Machine-learning estimates, not calculations

diamond cubic silicon, substitutional Sb complexed with a Be interstitial defect by ML-estimated hybrid DFT (HSE06) -> binding energy E$_b$ for Fermi level at the conduction band minimum (energy cost of separating the pair) 0.37 eV
zinc-blende SiGe (space group F$\bar{4}$3m), Ga at the Si position complexed with Lu at the Ge position, ordered alloy phase by ML-estimated hybrid DFT (HSE06) (remark: shallow levels aren't counted) -> donor level (0/+) above E$_v$ 0.05 eV
hexagonal lanthana (space group P$\bar{3}$m1), Fe interstitial defect complexed with a native O interstitial by ML-predicted hybrid DFT (HSE06) (remark: shallow levels aren't counted) -> transition level (4-/2-) above E$_v$ 5.29 eV
wurtzite beryllia, diffusion of Be-site La via Be vacancies, q=-1 by surrogate DFT (r2SCAN) -> migration barrier 3.24 eV
zinc-blende aluminum arsenide, diffusion of As-site Ga via As vacancies, q=+3 by surrogate hybrid DFT (HSE06) -> migration barrier 2.28 eV
alpha-aluminum oxide, H interstitial defect complexed with a Ni interstitial defect by estimated hybrid DFT (HSE06) -> binding energy E$_b$ for (H$_{\mathrm{i}}$-Ni$_{\mathrm{i}}$)$^{-}$ from H$_{\mathrm{i}}^{-}$ + Ni$_{\mathrm{i}}^{0}$ (energy cost of separating the pair) 0.62 eV
3C-gallium(III) phosphide, Ca at the Ga position complexed with a Ga monovacancy by surrogate hybrid DFT (HSE06) (remark: shallow levels aren't counted) -> transition level (4-/3-) above E$_v$ 1.66 eV
4H-SiC (space group P63mc), Na on C's site next to Sb on Si's site by ML-estimated hybrid DFT (HSE06) (remark: shallow levels aren't counted) -> donor level (0/+) above E$_v$ 1.07 eV
zinc telluride (space group F$\bar{4}$3m), Cl at the Te position complexed with a Co interstitial defect by surrogate hybrid DFT (HSE06) -> binding energy E$_b$ for (Cl$_{\mathrm{Te}}$-Co$_{\mathrm{i}}$)$^{2+}$ from Cl$_{\mathrm{Te}}^{+}$ + Co$_{\mathrm{i}}^{+}$ (energy cost of separating the pair) -0.07 eV
wurtzite aluminum nitride, Ga at the N position complexed with Hf at the Al position by ML-predicted hybrid DFT (HSE06) -> binding energy E$_b$ for (Ga$_{\mathrm{N}}$-Hf$_{\mathrm{Al}}$)$^{+}$ from Ga$_{\mathrm{N}}^{0}$ + Hf$_{\mathrm{Al}}^{+}$ (energy cost of separating the pair) 0.56 eV
bixbyite indium(III) oxide (space group Ia$\bar{3}$), Be at the In position complexed with Zn at the In position by estimated hybrid DFT (HSE06) (remark: shallow levels aren't counted) -> double donor level (+/2+) above E$_v$ 0.3 eV
wurtzite gallium(III) nitride (space group P6$_3$mc), Sn at the Ga position complexed with Y at the Ga position by ML-predicted hybrid DFT (HSE06) -> binding energy E$_b$ for neutral pair from neutral constituents (energy cost of separating the pair) -0.03 eV
wurtzite zinc(II) oxide (space group P6$_3$mc), C at the O position complexed with a Zn monovacancy by ML-estimated hybrid DFT (HSE06) (remark: shallow levels aren't counted) -> transition level (4+/5+) above E$_v$ 0.19 eV
cubic Y2O3 (space group Ia-3), C on O's site next to Y on O's site by ML-predicted hybrid DFT (HSE06) (remark: shallow levels aren't counted) -> transition level (-/+) above E$_v$ 4.13 eV
2H-tungsten disulphide, Na at the W position complexed with O at the S position by ML-hybrid DFT (HSE06) (remark: shallow levels aren't counted) -> double acceptor level (2-/-) above E$_v$ 0.75 eV
rutile stannic oxide, Mn at the Sn position complexed with S at the O position by surrogate hybrid DFT (HSE06) -> binding energy E$_b$ for neutral pair from neutral constituents (energy cost of separating the pair) 0.37 eV
zinc-blende GaAs (space group F-43m), La on Ga's site next to La on Ga's site by ML-hybrid DFT (HSE06) -> binding energy E$_b$ for Fermi level at the valence band maximum (energy cost of separating the pair) -0.07 eV
tetragonal STO, Hf at the Sr position complexed with Sn at the Sr position by ML-hybrid DFT (HSE06) -> binding energy E$_b$ for Fermi level at the conduction band minimum (energy cost of separating the pair) 0.1 eV
ceria (cerium dioxide), Ca at the Ce position complexed with Si at the Ce position by ML-hybrid DFT (HSE06) -> binding energy E$_b$ for (Ca$_{\mathrm{Ce}}$-Si$_{\mathrm{Ce}}$)$^{2-}$ from Ca$_{\mathrm{Ce}}^{2-}$ + Si$_{\mathrm{Ce}}^{0}$ (energy cost of separating the pair) 0.39 eV
h-boron nitride (space group P6$_3$/mmc), Be interstitial defect complexed with a vanadium interstitial defect by ML-estimated hybrid DFT (HSE06) -> binding energy E$_b$ for (Be$_{\mathrm{i}}$-vanadium$_{\mathrm{i}}$)$^{-}$ from Be$_{\mathrm{i}}^{0}$ + vanadium$_{\mathrm{i}}^{-}$ (energy cost of separating the pair) 1.37 eV
2H-molybdenum disulphide (space group P6$_3$/mmc), Hf at the Mo position complexed with Ti at the Mo position by estimated hybrid DFT (HSE06) (remark: shallow levels aren't counted) -> double acceptor level (2-/-) above E$_v$ 0.51 eV
alpha-quartz germania (space group P3$_1$21), Al at the Ge position complexed with In at the Ge position by estimated hybrid DFT (HSE06) -> binding energy E$_b$ for (Al$_{\mathrm{Ge}}$-In$_{\mathrm{Ge}}$)$^{-}$ from Al$_{\mathrm{Ge}}^{0}$ + In$_{\mathrm{Ge}}^{-}$ (energy cost of separating the pair) 0.52 eV
diamond-cubic germanium, substitutional P complexed with substitutional Zn by ML-estimated hybrid DFT (HSE06) -> binding energy E$_b$ for (P$_{\mathrm{Ge}}$-Zn$_{\mathrm{Ge}}$)$^{-}$ from P$_{\mathrm{Ge}}^{+}$ + Zn$_{\mathrm{Ge}}^{2-}$ (energy cost of separating the pair) 0.9 eV
beta-Si3N4 (space group P63/m), P on N's site next to a vacancy of N by ML-estimated hybrid DFT (HSE06) (remark: shallow levels aren't counted) -> double acceptor level (2-/-) above E$_v$ 4.91 eV